{"compound": "ScRaTe2F", "space_group": "P4/nmm", "method": "ML-r²SCAN", "formation energy per atom [eV per atom]": -2.4}
{"compound": "U4Ni3DyO12", "space_group": "Im-3", "method": "ML-r²SCAN", "formation energy per atom [eV per atom]": -2.9}